According to ML-r2SCAN, CaCdZrTiO6 [P42] has a shear modulus of 85 GPa.
According to ML-r²SCAN+rVV10, Rb₂K₂HgP₂ [R3̄m] has a shear modulus of 7.1 GPa.
According to ML-r2SCAN, Sc₃InH₂ [Ama2] has a shear modulus of 47.1 GPa.
According to ML-r²SCAN+U, KAs(TeO₄)₂ [R3̄] has a shear modulus of 38.4 GPa.
According to ML-PBEsol, UN [Fm3̄m] has a shear modulus of 90 GPa.
At the ML-r²SCAN+rVV10 level, Zn(InH₃)₅F₂·InH₃ [P2₁] shows a shear modulus of 7.7 GPa.
According to ML-r2SCAN, KTl3GaTa3Se12 [R-3] has a shear modulus of 8.9 GPa.
According to ML-r2SCAN, TiCoZnAl [Fmmm] has a shear modulus of 64 GPa.
According to ML-r2SCAN, ZrMoSb₄ [Cm] has a shear modulus of 67 GPa.
According to ML-r2SCAN, Ba₄Sr₂Si₃P₃Pt₁₈ [P4/nbm] has a shear modulus of 40.7 GPa.
According to ML-r²SCAN+rVV10, Ge₈H₆Br₂Cl₂CoO₄ [Fmm2] has a shear modulus of 9.2 GPa.
According to ML-r2SCAN, SrCa₆O(AsO₄)₄ [R3̄m] has a shear modulus of 42.4 GPa.